{"formula": "triclinic Ca2CrB8", "sg": "P-1", "xc": "ML-r2SCAN+U", "energy separation to the next valence band of the same spin [eV]": 0.184}
{"formula": "UBiS4", "sg": "P2/m", "xc": "ML-r2SCAN+rVV10", "energy separation to the next valence band of the same spin [eV]": 0.195}
{"formula": "monoclinic RbCoVCl6", "sg": "C2", "xc": "ML-r2SCAN+U+rVV10", "energy separation to the next valence band of the same spin [eV]": 0.051}
{"formula": "triclinic GdPdF6", "sg": "P-1", "xc": "ML-DFT-r2SCAN", "energy separation to the next valence band of the same spin [eV]": 0.817}
{"formula": "triclinic Ni4O(PO4)2", "sg": "P-1", "xc": "ML-r2SCAN+U", "energy separation to the next valence band of the same spin [eV]": 0.016}
{"formula": "tetragonal Gd4Si2O7Se3", "sg": "I41/amd", "xc": "ML-DFT-r2SCAN", "energy separation to the next valence band of the same spin [eV]": 0.005}
{"formula": "rhombohedral Na2MgMn2O6", "sg": "R-3", "xc": "ML-r2SCAN+U", "energy separation to the next valence band of the same spin [eV]": 0.019}
{"formula": "triclinic CaMnV2Cd2P2O14", "sg": "P-1", "xc": "ML-r2SCAN+U", "energy separation to the next valence band of the same spin [eV]": 0.084}
{"formula": "Li4PtIrO6", "sg": "R3m", "xc": "ML-DFT-r2SCAN", "energy separation to the next valence band of the same spin [eV]": 0.106}
{"formula": "NbCrPtO6", "sg": "P42nm", "xc": "ML-r2SCAN+U", "energy separation to the next valence band of the same spin [eV]": 0.000}
{"formula": "monoclinic Sn7MnFe6F34", "sg": "C2/m", "xc": "ML-r2SCAN+U", "energy separation to the next valence band of the same spin [eV]": 0.149}
{"formula": "orthorhombic Sr2IrO4Cl", "sg": "Pbcm", "xc": "ML-r2SCAN+U", "energy separation to the next valence band of the same spin [eV]": 0.000}